Surrogate-model predictions for known or invented materials.

Tl3FeO6 (P-1, no. 2); ML-DFT (r2SCAN) (remark: without LO-TO splitting); highest phonon wavenumber at q = 0 (without LO–TO splitting): 589 cm^-1
ordered BTe0.5Se0.5 (Fmm2, no. 42); ML-r2SCAN+rVV10; electron effective mass: 0.38 m_e
amorphous SiO2/HfO2 stack with an oxide layer whose cations are 75% strontium and 25% lead; ML-DFT (r2SCAN) (remark: a learned potential made the glass; this method failed a lab check; the HfO2 is largely crystalline); threshold voltage shift ΔVth: -1.155 V
FeTe (Pnma, no. 62); ML-DFT (r2SCAN) (remark: without LO-TO splitting); highest phonon wavenumber at q = 0 (without LO–TO splitting): 221 cm^-1